Surrogate-model predictions

{"compound": "VNi3(112) [I4/mmm]/ZrSi2(010) [Cmcm] interface", "method": "surrogate r2SCAN+rVV10", "work of separation [J/m2]": 4.86}
{"compound": "TiSb2(101) [I4/mcm]/TiIr3(110) [Pm-3m] interface", "method": "surrogate r2SCAN+rVV10", "work of separation [J/m2]": 3.64}
{"compound": "Ti2GaC(0001) [P6_3/mmc]/MgPSe3(0001) [R-3] interface", "method": "surrogate r2SCAN+rVV10", "remark": "this method failed a lab check: work of separation", "work of separation [J/m2]": 3.33}
{"compound": "Zr3O(10-11) [R-3c]/CaNb2O6(100) [Pbcn] interface", "method": "surrogate r2SCAN+rVV10", "remark": "this method failed a lab check: work of separation", "work of separation [J/m2]": 1.94}
{"compound": "Pm-3m VTc(100) on Pnma SrHfO3(010)", "method": "surrogate r2SCAN+rVV10", "remark": "this method failed a lab check: work of separation", "work of separation [J/m2]": 3.19}
{"compound": "Pm-3m YAg(110) on R-3 Mo3Te4(01-12)", "method": "surrogate r2SCAN+rVV10", "work of separation [J/m2]": 1.57}
{"compound": "C2/m TiO(001) on R-3 Pd20Te7(11-20)", "method": "surrogate r2SCAN+rVV10", "work of separation [J/m2]": 2.44}
{"compound": "La(001)/VSi-terminated V3Si(001) interface", "method": "surrogate r2SCAN+rVV10", "remark": "this method has passed no lab check, and failed one on pairs that react", "work of separation [J/m2]": 2.89}
{"compound": "NiSi(001) [Pnma]/Nb2AlC(10-10) [P6_3/mmc] interface", "method": "surrogate r2SCAN+rVV10", "work of separation [J/m2]": 2.73}
{"compound": "LaPt2(100) [Fd-3m]/SnO(001) [P4/nmm] interface", "method": "surrogate r2SCAN+rVV10", "remark": "this method failed a lab check: work of separation", "work of separation [J/m2]": 1.52}
{"compound": "Mo3Ge(100) [Pm-3n]/Ti5Si4(101) [P4_12_12] interface", "method": "surrogate r2SCAN+rVV10", "work of separation [J/m2]": 4.22}
{"compound": "YIr2(100) [Fd-3m]/LiBr(110) [Fm-3m] interface", "method": "surrogate r2SCAN+rVV10", "remark": "this method failed a lab check: work of separation", "work of separation [J/m2]": 0.75}
{"compound": "GeSe(001) [Pnma]/Rb2S(110) [Fm-3m] interface", "method": "surrogate r2SCAN+rVV10", "work of separation [J/m2]": 0.59}
{"compound": "CdAs2O6(10-10) [P-31m]/Pb3O4(100) [Pbam] interface", "method": "surrogate r2SCAN+rVV10", "work of separation [J/m2]": 0.72}
{"compound": "LiZnN(100) [F-43m]/AlAs(110) [F-43m] interface", "method": "surrogate r2SCAN+rVV10", "work of separation [J/m2]": 0.7}
{"compound": "NbAs(001) [I4_1md]/ScAl3C3(0001) [P6_3/mmc] interface", "method": "surrogate r2SCAN+rVV10", "remark": "this method failed a lab check: work of separation", "work of separation [J/m2]": 2.48}
{"compound": "Al2O3(01-12) [R-3c]/MgNb2O6(010) [Pbcn] interface", "method": "surrogate r2SCAN+rVV10", "work of separation [J/m2]": 2.55}
{"compound": "Ta2Si(112) [I4/mcm]/TaS2(0001) [P6_3/mmc] interface", "method": "surrogate r2SCAN+rVV10", "work of separation [J/m2]": 2.6}
{"compound": "ScGe2(010) [Cmcm]/ErAs(100) [Fm-3m] interface", "method": "surrogate r2SCAN+rVV10", "work of separation [J/m2]": 1.48}
{"compound": "BeS(111)A [F-43m]/WSe2(0001) [P6_3/mmc] interface", "method": "surrogate r2SCAN+rVV10", "work of separation [J/m2]": 0.45}
{"compound": "Ca(111) on Al2O3(01−12) (corundum structure)", "method": "surrogate r2SCAN+rVV10", "remark": "this method failed a lab check: a work of adhesion's change between two substrates", "work of separation [J/m2]": 1.29}
{"compound": "Mg(0001) [P6_3/mmc]/YSi2(10-11) [P6/mmm] interface", "method": "surrogate r2SCAN+rVV10", "work of separation [J/m2]": 1.39}
{"compound": "Fe(110) [Im-3m]/PrMg2(110) [Fd-3m] interface", "method": "surrogate r2SCAN+rVV10", "work of separation [J/m2]": 2.99}
{"compound": "F-43m SiGe(110) on Pbcn BiVO4(010)", "method": "surrogate r2SCAN+rVV10", "work of separation [J/m2]": 1.27}